Surrogate-model predictions

With ML-estimated r2SCAN+rVV10, we obtain for Pt(001) deposited on Mo₂C(110) (ζ-Fe2N type) (remark: this method has passed no lab check, and failed one on pairs that react) a work of separation of 4.69 J/m².
With ML-estimated r2SCAN+rVV10, we obtain for trigonal MgO₂H₂(0001) with a trigonal MgI₂(0001) overlayer a work of separation of 0.17 J/m².
Calculations on cubic Ca(111) with a tetragonal Ta₂Ni(211) overlayer with ML-estimated r2SCAN+rVV10 yield a work of separation of 2.36 J/m².
With ML-estimated r2SCAN+rVV10, we obtain for Fm-3m ThGe(100) on P63/mmc NiAs(10-10) a work of separation of 1.69 J/m².
With ML-estimated r2SCAN+rVV10, we obtain for rhombohedral MgTiO₃(0001) with a hexagonal NiSb(0001) overlayer (remark: this method failed a lab check: work of separation) a work of separation of 1.3 J/m².
With ML-estimated r2SCAN+rVV10, we obtain for tetragonal ZnP₂(001) with a full-Heusler Co₂FeAl(100) overlayer (remark: this method failed a lab check: work of separation) a work of separation of 2.51 J/m².
Calculations on Hf(0001) on MoO3(100) (molybdite structure) with ML-estimated r2SCAN+rVV10 (remark: this method failed a lab check: a work of adhesion's change between two substrates) yield a work of separation of 4.98 J/m².
Calculations on cubic LaZn(100) with a cubic La(111) overlayer with ML-estimated r2SCAN+rVV10 yield a work of separation of 2.05 J/m².
With ML-estimated r2SCAN+rVV10, we obtain for Pmna PdP2O6(010) on P-43n Ag3PO4(100) a work of separation of 0.52 J/m².
With ML-estimated r2SCAN+rVV10, we obtain for cubic ZnS(110) with a cubic YIr₂(111) overlayer (remark: this method failed a lab check: work of separation) a work of separation of 1.98 J/m².
Calculations on P-3m1 Ni2In3(01-11) on P63/mmc Pm(0001) with ML-estimated r2SCAN+rVV10 yield a work of separation of 2.45 J/m².
With ML-estimated r2SCAN+rVV10, we obtain for orthorhombic AgCuS(100) with a tetragonal K₂PdCl₄(100) overlayer a work of separation of 0.26 J/m².
Calculations on L12 ScRh₃(111) with a hexagonal MoP(0001) overlayer with ML-estimated r2SCAN+rVV10 yield a work of separation of 4.78 J/m².
With ML-estimated r2SCAN+rVV10, we obtain for cubic LaPb₃(100) with a NaCl-type InTe(100) overlayer a work of separation of 1.17 J/m².
With ML-estimated r2SCAN+rVV10, we obtain for CsCl-type VTc(110) with a cubic ZrRh₃(100) overlayer a work of separation of 5.22 J/m².
Calculations on cubic Cu₃NbS₄(100) with a cubic ZnS(100) overlayer with ML-estimated r2SCAN+rVV10 yield a work of separation of 1.11 J/m².
With ML-estimated r2SCAN+rVV10, we obtain for Ca(001) deposited on NaTaO₃(001) (orthorhombic perovskite type) (remark: this method failed a lab check: a work of adhesion's change between two substrates) a work of separation of 1.43 J/m².
With ML-estimated r2SCAN+rVV10, we obtain for Zr(0001) deposited on La-terminated La₂SiO₅(010) (X1 oxyorthosilicate type) (remark: this method failed a lab check: a work of adhesion's change between two substrates) a work of separation of 1.89 J/m².
With ML-estimated r2SCAN+rVV10, we obtain for P6/mmm YGa2(0001) on P41212 SiO2(001) (remark: this method failed a lab check: work of separation) a work of separation of 2.89 J/m².
Calculations on Fm-3m PbSe(111) on P-3m1 BaMg2As2(0001) with ML-estimated r2SCAN+rVV10 yield a work of separation of 0.86 J/m².
Calculations on Ce(111) on ZrO2(110) (polar orthorhombic hafnia structure) with ML-estimated r2SCAN+rVV10 (remark: this method failed a lab check: a work of adhesion's change between two substrates) yield a work of separation of 2.05 J/m².
Calculations on Fm-3m Al(111) on I4/mcm Nb5Ge3(101) with ML-estimated r2SCAN+rVV10 yield a work of separation of 2.95 J/m².
Calculations on rhombohedral Sb(0001) with a tetragonal TaRu(110) overlayer with ML-estimated r2SCAN+rVV10 yield a work of separation of 2.04 J/m².
Calculations on orthorhombic NiGe(001) with a hexagonal Zr(10-11) overlayer with ML-estimated r2SCAN+rVV10 yield a work of separation of 4.4 J/m².
Calculations on monoclinic TaSb₂(001) with a hexagonal Nb₃Se₄(10-10) overlayer with ML-estimated r2SCAN+rVV10 yield a work of separation of 1.66 J/m².
Calculations on P63/mmc C(0001) on Pmn21 Cu2MgSiS4(010) with ML-estimated r2SCAN+rVV10 (remark: this method failed a lab check: work of separation) yield a work of separation of 0.27 J/m².
With ML-estimated r2SCAN+rVV10, we obtain for cubic CaF₂(111) with a tetragonal Zr₂Si(001) overlayer (remark: this method failed a lab check: work of separation) a work of separation of 0.85 J/m².
With ML-estimated r2SCAN+rVV10, we obtain for Fm-3m Pd(111) on Fddd TiSi2(111) a work of separation of 4.04 J/m².
Calculations on α-Ti₂Se(010) with a tetragonal MnIr(110) overlayer with ML-estimated r2SCAN+rVV10 yield a work of separation of 3.96 J/m².
Calculations on monoclinic Nb₂O₅(100) with a monoclinic Te₂O₅(001) overlayer with ML-estimated r2SCAN+rVV10 yield a work of separation of 1.08 J/m².
With ML-estimated r2SCAN+rVV10, we obtain for cubic LiZn(111) with an orthorhombic Pt₃Ge₂(001) overlayer a work of separation of 2.04 J/m².
Calculations on Ag(001) on ZrO2(111) (baddeleyite structure) with ML-estimated r2SCAN+rVV10 (remark: this method failed a lab check: a work of adhesion's change between two substrates) yield a work of separation of 0.69 J/m².